1. BeIn2S4 (space group I-42m, tetragonal): ML-r²SCAN r2SCAN gap without the coupling 2.26 eV